Rough figures, taken from calculations and perturbed at random

approximate HSE06 predicts that the O_i-O_i pair in C-type Y2O3 has a transition level for +1/0 relative to the VBM of 1.24 eV. approximate HSE06 predicts that Sn substituting for Si and the O interstitial side by side in α-quartz SiO2 (remark: the host may rearrange around Sn_Si–O_i(-1)) has a binding energy for Sn_Si(0) + O_i(-1) → Sn_Si–O_i(-1) of 0.45 eV. approximate HSE06 predicts that a vacancy left by a missing Se atom paired with substitutional Cl on the Se site at nearest-neighbour distance in 2H-WSe2 [P63/mmc] has a binding energy (positive if they attract) (between neutral defects) of 0.83 eV. approximate HSE06 gives Ga on Hf's site next to Ti on Hf's site in HfZrO4 [Pc] (an ordered alloy) an energy gain upon Ga_Hf(-1) + Ti_Hf(0) → Ga_Hf–Ti_Hf(-1) of -0.28 eV. approximate HSE06 gives Hf on Al's site next to N on O's site in theta-Al2O3 a binding energy (Fermi level at mid-gap) of 0.59 eV. approximate HSE06 gives the nearest-neighbour pair of Sc occupying one Zr site and Ti at a site normally held by Zr in m-ZrO2 a binding energy (positive if they attract) (Sc_Zr(0) + Ti_Zr(0) → Sc_Zr–Ti_Zr(0)) of 0.15 eV. approximate HSE06 gives a single N atom replacing O paired with the Si-on-Hf substitution at nearest-neighbour distance in polar orthorhombic HfO2 a charge-conserving binding energy for N_O(+3) + Si_Hf(0) → N_O–Si_Hf(+3) of 2.32 eV. approximate HSE06 gives an interstitial C atom and one P atom in place of a host C atom side by side in 4H-SiC (remark: P_C–C_i(0) is lower with its parts further apart) a (0/-1) level measured from the valence band maximum of 2.71 eV. approximate HSE06 gives a vacancy of Si next to interstitial F in SiGe, ordered as zinc blende (the real alloy is random) (remark: v_Si–F_i(0) can rearrange into a lower defect; F_i can rearrange into a lower defect) a neutral-state association energy of 2.14 eV. approximate r2SCAN gives Fe in interstitial configuration in charge state +3 in TiO2 (rutile, unpaired electrons: 3) (remark: The test that the top is a first-order saddle didn't settle; If the spin changes on the way, to 5 unpaired electrons, the barrier in r2SCAN could be as low as 0.20 eV; In HSE06 the form with 5 unpaired electrons is 0.30 eV lower, and its own barrier is 0.24 eV) a migration barrier (along [0 0 1]) of 1.11 eV. approximate HSE06 gives the silicon vacancy paired with an extra, interstitial hydrogen atom in diamond cubic Si [Fd-3m] a transition level above valence band (0/-1) of 0.99 eV. approximate r2SCAN predicts that Ca interstitial in the +2 charge state in LiTaO3 (rhombohedral) (remark: In r2SCAN the search met a form with two or more host atoms on other elements' sites, 3.2 eV under the path's top) has an activation energy for migration (in all three dimensions) of 4.61 eV. approximate HSE06 predicts that the Li_i defect and the Cu_Ga substitutional defect on neighbouring sites in zinc-blende GaAs [F-43m] has a binding energy (positive if they attract) (Cu_Ga(-1) + Li_i(+1) → Cu_Ga–Li_i(0)) of 0.69 eV.